Rough figures, taken from calculations and perturbed at random

Q: What does approximate HSE06 give for a pair made of a W-for-Hf substitution and a Sn-for-Hf substitution in monoclinic HfO<sub>2</sub> in P2<sub>1</sub>/c?
A: The complex binding energy ((Sn<sub>Hf</sub>–W<sub>Hf</sub>)<sup>-2</sup> from Sn<sub>Hf</sub><sup>-2</sup> + W<sub>Hf</sub><sup>0</sup>, > 0 is attractive) is 0.65 eV.

Task: estimate the approximate HSE06 result for a pair made of a Sn-for-Ga substitution and a Sn-for-Ga substitution in ZB GaAs.
Answer: complex binding energy (E<sub>F</sub> = E<sub>v</sub> + E<sub>g</sub>/2, > 0 is attractive) 0.19 eV

Q: What does approximate HSE06 give for a pair made of a Mg-for-Al substitution and a Mg-for-Al substitution in theta-Al<sub>2</sub>O<sub>3</sub> in C2/m?
A: The complex binding energy (neutral pair from neutral constituents, > 0 is attractive) is -0.53 eV.

Task: estimate the approximate HSE06 result for a pair made of a Ti-for-Hf substitution and an Al-for-Zr substitution in monoclinic ZrHfO<sub>4</sub> in Pc (chemically ordered alloy) (remark: the host may rearrange around Al_Zr–Ti_Hf(+2); the host may rearrange around Al_Zr(+1)).
Answer: complex binding energy ((Al<sub>Zr</sub>–Ti<sub>Hf</sub>)<sup>+2</sup> from Al<sub>Zr</sub><sup>+1</sup> + Ti<sub>Hf</sub><sup>+1</sup>, > 0 is attractive) 0.14 eV